Properties predicted by machine learning for materials that may not exist (not simulated directly):

Within ML-DFT-r2SCAN, the amorphous SiO2/HfO2 interface modified by an oxide layer of 75 at.% Tl and 25 at.% Al on a cation basis (remark: a learned potential made the glass; this method failed a lab check; the HfO2 is largely crystalline) is found to have a gate threshold voltage shift of -1.035 V.